Estimates from a network trained on simulations for possibly hypothetical materials (not calculations).

We ran ML-r²SCAN on ZnAl4As4Te (P-1) and found that its electron effective mass m* is 0.41 mₑ.
We ran ML-r²SCAN on orthorhombic Ba3Nd3Cd3As2PSe6 (Cmcm) and found that its electron effective mass m* is 0.44 mₑ.
We ran ML-r²SCAN on monoclinic Ra2Na3Be2Al3P3H11 (Cc) and found that its electron effective mass m* is 0.70 mₑ.
When tetragonal CuPtO2 (I-4m2) is calculated with ML-r2SCAN+U, the electron effective mass m* is 1.46 mₑ.
When orthorhombic Ba2Ge (Pnma) is calculated with ML-r²SCAN, the electron effective mass m* is 0.31 mₑ.
We ran ML-r2SCAN+rVV10 on triclinic (XeF2)(P2O4) (P-1) and found that its electron effective mass m* is 1.82 mₑ.
We ran ML-r2SCAN+rVV10 on triclinic C20H22Br2N2O2 (P-1) and found that its electron effective mass m* is 5.3 mₑ.
We ran ML-r2SCAN+rVV10 on C4H10CuIN2 (C2/m) and found that its electron effective mass m* is 0.98 mₑ.